Surrogate-model predictions

Q: What does estimated HSE06 give for N-site Te adjacent to H in an interstitial position in β-Si3N4?
A: The E_bind for Te_N (q = -1) + H_i (q = -1) → (Te_N-H_i) (q = -2) (positive = bound) is 0.03 eV.

Task: estimate the ML-predicted HSE06 result for As-site Cl adjacent to an In vacancy defect in CuAu-type InGaAs2 (an ordered alloy).
Answer: E_bind for Cl_As (q = +1) + Vac_In (q = -2) → (Cl_As-Vac_In) (q = -1) (positive = bound) 2.17 eV

Q: What does surrogate HSE06 give for O-site Br adjacent to Ga-site Mg in β-Ga2O3?
A: The E_bind for Br_O (q = +1) + Mg_Ga (q = 0) → (Br_O-Mg_Ga) (q = +1) (positive = bound) is 0.39 eV.

Q: What does estimated HSE06 give for Ta on Hf's site next to a vacancy of Si in HfSiO4 (I41/amd)?
A: The E_bind for neutral pair from neutral constituents (positive = bound) is 3.7 eV.

Task: estimate the estimated HSE06 result for Ga-site Mo adjacent to Ga-site Si in gallium phosphide (GaP).
Answer: E_bind for Mo_Ga (q = 0) + Si_Ga (q = +1) → (Mo_Ga-Si_Ga) (q = +1) (positive = bound) 0.07 eV

Q: What does estimated HSE06 give for As on Al's site next to Nb on Al's site in wurtzite AlN (P63mc)?
A: The E_bind for As_Al (q = 0) + Nb_Al (q = 0) → (As_Al-Nb_Al) (q = 0) (positive = bound) is 0.94 eV.

Task: estimate the ML-predicted HSE06 result for Ga on N's site next to Mn on Ga's site in wurtzite GaN (P63mc).
Answer: E_bind for Ga_N (q = -1) + Mn_Ga (q = -1) → (Ga_N-Mn_Ga) (q = -2) (positive = bound) 0.66 eV

Q: What does ML-estimated HSE06 give for O-site Cl adjacent to Al-site Zr in θ-Al2O3?
A: The E_bind for Cl_O (q = +1) + Zr_Al (q = -1) → (Cl_O-Zr_Al) (q = 0) (positive = bound) is 1.27 eV.

Q: What does ML-HSE06 give for Zr-site Mn adjacent to Zr-site Si in baddeleyite (ZrO2)?
A: The E_bind for Mn_Zr (q = +1) + Si_Zr (q = +1) → (Mn_Zr-Si_Zr) (q = +2) (positive = bound) is 0.36 eV.

Task: estimate the ML-HSE06 result for Si-site In adjacent to a Ge vacancy defect in zinc-blende SiGe (an ordered alloy).
Answer: E_bind for In_Si (q = -1) + Vac_Ge (q = -2) → (In_Si-Vac_Ge) (q = -3) (positive = bound) 0.78 eV

Q: What does ML-HSE06 give for Li in an interstitial position adjacent to Na in an interstitial position in Si?
A: The E_bind for neutral pair from neutral constituents (positive = bound) is 0 eV.

Q: What does surrogate HSE06 give for Hf-site C adjacent to Zr-site La in hafnium zirconium oxide (HfZrO4) (Pc) (an ordered alloy)?
A: The E_bind for C_Hf (q = +2) + La_Zr (q = 0) → (C_Hf-La_Zr) (q = +2) (positive = bound) is 1.4 eV.

Task: estimate the ML-HSE06 result for Al on a lattice site adjacent to Zn on a lattice site in Ge.
Answer: E_bind for Fermi level at the valence band maximum (positive = bound) -0.13 eV

Task: estimate the estimated HSE06 result for Mo-site Na adjacent to a S vacancy defect in 2H-MoS2 (P63/mmc).
Answer: E_bind for Na_Mo (q = -2) + Vac_S (q = 0) → (Na_Mo-Vac_S) (q = -2) (positive = bound) 1.27 eV

Task: estimate the ML-estimated HSE06 result for Hf-site Nb adjacent to O-site Te in ferroelectric orthorhombic HfO2.
Answer: E_bind for neutral pair from neutral constituents (positive = bound) 0.76 eV

Task: estimate the surrogate HSE06 result for Ga-site W adjacent to H in an interstitial position in gallium arsenide (GaAs).
Answer: E_bind for W_Ga (q = 0) + H_i (q = +1) → (W_Ga-H_i) (q = +1) (positive = bound) 1.11 eV

Task: estimate the ML-estimated HSE06 result for N on a lattice site adjacent to Sc on a lattice site in C (Fd-3m).
Answer: E_bind for N_C (q = +1) + Sc_C (q = -1) → (N_C-Sc_C) (q = 0) (positive = bound) 3.51 eV

Q: What does ML-HSE06 give for N on O's site next to interstitial Cl in cubic Y2O3 (Ia-3)?
A: The E_bind for N_O (q = 0) + Cl_i (q = 0) → (N_O-Cl_i) (q = 0) (positive = bound) is 1.12 eV.

Q: What does ML-predicted HSE06 give for C-site N adjacent to Si-site Sn in 4H-SiC?
A: The E_bind for neutral pair from neutral constituents (positive = bound) is 0.26 eV.

Q: What does surrogate HSE06 give for Si-site Nb adjacent to Si-site Sb in quartz (SiO2) (P3221)?
A: The E_bind for Nb_Si (q = 0) + Sb_Si (q = 0) → (Nb_Si-Sb_Si) (q = 0) (positive = bound) is 1.72 eV.

Task: estimate the ML-estimated HSE06 result for Al-site Fe adjacent to La-site Ge in rhombohedral LaAlO3.
Answer: E_bind for Fe_Al (q = -1) + Ge_La (q = -3) → (Fe_Al-Ge_La) (q = -4) (positive = bound) 0.02 eV

Q: What does ML-HSE06 give for P-site O adjacent to In-site Y in indium phosphide (InP)?
A: The E_bind for O_P (q = +1) + Y_In (q = 0) → (O_P-Y_In) (q = +1) (positive = bound) is 0.6 eV.

Task: estimate the estimated HSE06 result for Ti-site Zn adjacent to C in an interstitial position in rutile (TiO2).
Answer: E_bind for neutral pair from neutral constituents (positive = bound) 4.61 eV

Q: What does ML-estimated HSE06 give for S-site Cl adjacent to W-site Zn in tungstenite (WS2) (P63/mmc)?
A: The E_bind for neutral pair from neutral constituents (positive = bound) is 2.17 eV.